Neural-network predictions for known or invented materials (not simulated directly).

- Ga3Pt4RhDy2 in #115: ML-DFT-r2SCAN LSPR quality factor −ε′/ε″ (λ = 633 nm) 0.25
- Ti4C2SiTe in #187: ML-DFT-r2SCAN wavelength of the reflectance dip 446 nm
- Pd2Bi3CuFe2Cr4 in #47: ML-DFT-r2SCAN ε_2 at 1.25 eV excluding the intraband (Drude) term 28.8
- Mn2Ag3Cu in #2: ML-DFT-r2SCAN minimum plasma frequency 4.00 eV
- NpMg2Rb3S6 in #12: ML-r²SCAN shifted to the HSE06 gap birefringence value (Δn) at λ = 589 nm 0.234
- MnBa3Ge2S8 in #164: ML-r²SCAN+U shifted to the HSE06 gap constringence 15.2
- TaTi3O8 in #3: ML-DFT-r2SCAN shear sound velocity 3.97 km/s
- Eu2B5O9F in #95: ML-DFT-r2SCAN stiffness matrix element C44 43.4 GPa
- Mo2Zn9In3 in P-3m1: ML-DFT-r2SCAN cohesion energy 2.34 eV per atom
- (10-1) strontium oxide surface in #14, from the bulk band edges: ML-DFT-r2SCAN conduction band minimum below the vacuum level 0.04 eV
- Fe2Ni6O9 in #162: ML-DFT-HSE06 J_s 0.005 T
- Mo5PuLa3Li4O23 in #82: ML-DFT-r2SCAN energy separation to the next conduction band of the same spin 0.02 eV